Calculated results with some random noise added

approximate DFT-HSE06 predicts that the silicon–scandium complex (SiHf–ScHf) in o-hafnium dioxide in Pca21 has an Eb for neutral defects (energy cost of separating the pair) of 0.67 eV.